formula & theory & remark & gravimetric density [g cm⁻³] \\
\hline
glassy Hf26.6Si11.4O34.1N27.9 & ML-r2SCAN+rVV10 & a learned potential made the glass & 8.0 \\